A fitted model's guesses for known or invented materials (not first-principles results)

When a (011)-oriented Ba3Hf12ScC16 surface (space group No. 44) is calculated with an ML model of the study of adsorption in HSE06 (starting from r2SCAN's structures), the E_ads(Cl) from HSE06 is -2.5 eV.
When CoZn13 on zinc oxide (000-1) is calculated with ML-r2SCAN with HSE06 band edges (remark: this method failed a lab check), the n-type barrier height is 0.0 eV.
We ran ML-hybrid DFT (HSE06) on Fe substituting for Mg in MgZnSe2 (space group No. 8) (remark: further charges may be stable) and found that its charge-state transition level (+1/0) referenced to the VBM is 0.7 eV.
We ran ML-r2SCAN+rVV10 with HSE06 band edges on the gold (110)/ML bismuth oxychloride contact (remark: this method failed a lab check) and found that its n-type barrier height is -0.1 eV.
We ran ML-DFT (r2SCAN) on Nb3Au on β-Ga2O3 (100) and found that its interfacial energy is -0.4 J/m^2.
When Al6Zn2Pd2Ru5 (space group No. 123) is calculated with ML-r2SCAN, quasi-harmonic to first order, the mean linear thermal expansion coefficient at 300 K from r2SCAN is 9 10⁻⁶/K.
We ran ML-DFT (r2SCAN) on a (110)-oriented TaMn3 surface (space group No. 63) and found that its WF is 4.1 eV.
We ran ML-DFT (r2SCAN) on MnRuAl3 (space group No. 107) and found that its modulus of elasticity in shear is 85 GPa.
When GdCuAl3 (space group I4mm) is calculated with ML-PBEsol + spin-orbit coupling, the intrinsic resistivity at 300 K is 16 μΩ-cm.
We ran ML-DFT (r2SCAN) on Hf4Ag2Sb (space group C2/m) and found that its ΔEf is -0.2 eV atom⁻¹.
We ran ML-DD-RSH-CAM with spin-orbit coupling on ScHfF7 (space group P21) and found that its predicted band gap Eg is 11.3 eV.
We ran ML-r2SCANh on Mg15AuHf8O32 (space group No. 5) (remark: without LO-TO splitting) and found that its highest optical phonon frequency at Γ is 714 1/cm.
We ran ML-DFT (r2SCAN) on a (105)-oriented Sc3Ag2 surface (space group No. 139) and found that its specific surface energy is 1.2 J/m^2.
We ran ML-DFT (r2SCAN) on BaAu8Zn4 (space group No. 139) and found that its ħω_p is 5.5 eV.
We ran ML-RPBE on a (100)-oriented Be2SnSiAs4 surface (space group No. 82) and found that its RPBE adsorption energy of C is 3.0 eV.
We ran ML-DFT (r2SCAN) on ScPdIn5 (space group P4/mmm) and found that its modulus of elasticity in shear is 24 GPa.
When a (321)-oriented Cr4VSi3 surface (space group No. 140) is calculated with ML-DFT (r2SCAN), the specific surface energy is 2.2 J/m^2.
We ran ML-r2SCAN+rVV10 on Na3LaBi2O6 (space group No. 15) and found that its ΔEf is -2.0 eV atom⁻¹.
When LaAl0.5In0.5O3/KTa0.75Nb0.25O3, pseudomorphic on KTaO3(001) is calculated with an ML model of a dielectric-dependent hybrid + spin-orbit coupling (remark: this method failed a lab check), the band offset CBM(second layer) − CBM(first layer) is -2.8 eV.
When an O vacancy defect in Rb3AsO3S (space group No. 11) is calculated with ML-hybrid DFT (HSE06) (remark: further charges may be stable), the charge-state transition level (+1/0) referenced to the VBM is 1.2 eV.
We ran ML-DFT (r2SCAN) on a dilute Co impurity in Au and found that its solution energy referenced to the solute's elemental chemical potential is 0.6 eV.
When Fe5Si3 on AlSb(001) is calculated with ML-DFT (r2SCAN), the interfacial energy is 1.8 J/m^2.
When a-Si0.51Al0.49O0.702N0.702 is calculated with ML-r2SCAN+rVV10 (remark: a learned potential made the glass), the density (d) is 3.0 g cm⁻³.
We ran ML-DFT (PBEsol) on Ra2CeTiO6 (space group No. 225) and found that its modulus of elasticity in shear is 72 GPa.
We ran ML-r2SCAN+rVV10 on CaAu2BiSb (space group P21/m) and found that its ΔEf is -0.5 eV atom⁻¹.
When a-(Y2O3)0.93(Al2O3)0.07 is calculated with ML-r2SCAN+rVV10 (remark: a learned potential made the glass), the energy of formation ΔEf is -3.8 eV atom⁻¹.
We ran ML-DFT (r2SCAN) on amorphous Sr58Si42 oxynitride with 35% N (remark: a learned potential made the glass) and found that its predicted band gap including tail states is 2.5 eV.
We ran ML-r2SCAN+rVV10 on amorphous Si56Ca44 oxynitride with 16% N (remark: a learned potential made the glass) and found that its density (d) is 2.8 g cm⁻³.
We ran ML-DFT (r2SCAN) on TiAl2 on Si(001), with segregated In and found that its interfacial energy is 1.1 J/m^2.
When a neutral Pd vacancy defect in Pd5Si2 (space group No. 12) (under palladium-rich conditions) is calculated with ML-DFT (r2SCAN), the defect formation enthalpy ΔHf is 1.3 eV.
When the niobium diselenide/ML WSi2N4 contact is calculated with ML-r2SCAN+rVV10 with HSE06 band edges (remark: this method failed a lab check), the n-type barrier height is 2.4 eV.
When Ni substituting for Ag in LaAgPoO (space group No. 129) is calculated with ML-hybrid DFT (HSE06) (remark: further charges may be stable), the acceptor ionization energy (0/-1) is 1.1 eV.